Estimates, from a fitted model

# ML-estimated electron work function [electron volts]; ML-estimated energy of formation [eV/at.]; ML-estimated heat conductivity [W/(m K)]
Tb<sub>2</sub>N = 2.82 -1.21 12.5
CeCrP [Pnma] = 2.80 -1.06 4.19
V<sub>0.53</sub>Ti<sub>0.47</sub>O<sub>2</sub> = 5.52 -2.86 3.19
Ti2SiSn = 4.24 -0.60 16.2
Li2HfO3 [P21/m] = 4.51 -3.09 3.84
La<sub>0.59</sub>Sr<sub>0.41</sub>B<sub>6</sub> = 2.59 -0.47 46.5
Nd<sub>0.5</sub>Sr<sub>0.5</sub>B<sub>6</sub> = 2.72 -0.44 36.9
BaFe<sub>1.34</sub>Co<sub>0.66</sub>As<sub>2</sub> = 3.09 -0.63 1.99
TlBi<sub>0.93</sub>Sb<sub>0.07</sub>Te<sub>2</sub> = 4.76 -0.25 0.88
YbSiGe = 3.84 -0.60 14.7
SmCd2Fe3 = 3.68 -0.07 9.5
Cs<sub>2</sub>NiAgC<sub>5</sub>S<sub>5</sub>N<sub>5</sub> = 4.64 -0.09 1.24
TlBi<sub>0.94</sub>Sb<sub>0.06</sub>Te<sub>2</sub> = 4.77 -0.25 0.89
SnTi2O6 = 5.56 -2.82 10.4
CCl<sub>3</sub>H<sub>6</sub>In<sub>0.87</sub>NSn<sub>0.13</sub> = 4.88 -0.58 0.95
Ti<sub>0.8</sub>Zr<sub>0.2</sub>C<sub>0.96</sub> = 4.24 -0.97 34.0